Estimates, from a fitted model

Table. ML-estimated dielectric constant.
Ba3B2O6 10
Ba5Nb2Ta2S15 37
Sr2MgZr2Ge6O19 10
LiTi2O5 23
NaAlAs2PbO8 16
Ba2Mg0.97Zn0.03WO6 18
Ag2MnSe3 13
YIn3Hg4O10 17
Sr0.3PbSn0.7O3 44
Cd2ZnGe2O7 (P-421m) 10
Na2MnSbRh2O9 12
BaC3O9Zr 8
YGaSO6 10
Sr4PrBi3O10 (Cm) 24
N2NbOPr 90
Rb2CoAg6Se5 11
PbTi0.4Hf0.6O3 (P4mm) 280
Sr2MgTi2O7 54
Ca3LaTa3O12 31
Ca0.9Sr0.1TeO4 10
In0.3Y0.7N 32
Li16Nb2As7.52P0.48O 13
Ba4LaB3S10 (Cm) 12
NiW3F20 5.2